Estimates for ideal, clean interfaces

Formula  Method  Remark  Work of separation W_sep [J/m²]
tetragonal Ta2Ni (211) grown on cubic MgAu (110)  ML-predicted r2SCAN+rVV10  -  3
tetragonal WSi2 (101) grown on hexagonal NbAu2 (10-11)  ML-predicted r2SCAN+rVV10  -  3.39
Rh(001) on Si-ended RuSi(111) (caesium chloride structure)  ML-predicted r2SCAN+rVV10  this method has passed no lab check, and failed one on pairs that react  4.88
fcc Co (110) grown on cubic YP (100)  ML-predicted r2SCAN+rVV10  -  2.15
Fm-3m Co2MnGe(110) on Cc Cu2GeSe3(010)  ML-predicted r2SCAN+rVV10  this method failed a lab check: work of separation  2.03
tetragonal TiH2 (112) grown on hexagonal Ti2AlC (0001)  ML-predicted r2SCAN+rVV10  -  3.06
P-31c Ti3O(10-10) on P-31m CaSb2O6(11-20)  ML-predicted r2SCAN+rVV10  this method failed a lab check: work of separation  4.84
Pd (111)/LiCl (110) stack  ML-predicted r2SCAN+rVV10  this method failed a lab check: a work of adhesion's change between two substrates  0.74
orthorhombic Nb3B4 (001) grown on C15 MgCu2 (100)  ML-predicted r2SCAN+rVV10  -  3.44
tetragonal Co2B (101) grown on tetragonal Hf3Si2 (111)  ML-predicted r2SCAN+rVV10  -  4.44
TaN (10-10) [P-6m2] grown on hexagonal MoS2 (0001)  ML-predicted r2SCAN+rVV10  this method failed a lab check: work of separation  0.46
P212121 GeF2(101) on Pnnm OsSb2(110)  ML-predicted r2SCAN+rVV10  -  0.34
fcc Pt (111) grown on trigonal Li2ZrF6 (10-11)  ML-predicted r2SCAN+rVV10  this method failed a lab check: work of separation  0.35
CrB-type NiB (110) grown on cubic Rb2PtCl6 (110)  ML-predicted r2SCAN+rVV10  this method failed a lab check: work of separation  0.61
CoAl (110)/Ca-terminated CaSnO3 (010) stack  ML-predicted r2SCAN+rVV10  this method failed a lab check: a work of adhesion's change between two substrates  1.15
cubic MgPd (110) grown on cubic CsPbBr3 (110)  ML-predicted r2SCAN+rVV10  this method failed a lab check: work of separation  0.55
bcc Na (110) grown on fcc Au (110)  ML-predicted r2SCAN+rVV10  -  1.91
1T'-MoTe2 (001) grown on orthorhombic CrB (111)  ML-predicted r2SCAN+rVV10  -  1.05
cubic ScPt (110) grown on hexagonal Mg (0001)  ML-predicted r2SCAN+rVV10  -  1.86
Pm-3m TmIn3(110) on Fm-3m NbC(100)  ML-predicted r2SCAN+rVV10  -  1.71
orthorhombic CrB (021) grown on rhombohedral RbSmSe2 (10-14)  ML-predicted r2SCAN+rVV10  this method failed a lab check: work of separation  1.94
rhombohedral MoB2 (10-11) grown on hexagonal Mo2GaC (0001)  ML-predicted r2SCAN+rVV10  -  5.84
cubic CoSi2 (111) grown on tetragonal Hf3Si2 (110)  ML-predicted r2SCAN+rVV10  -  4.42
hexagonal Tc (10-11) grown on fcc Ni (100)  ML-predicted r2SCAN+rVV10  -  5.24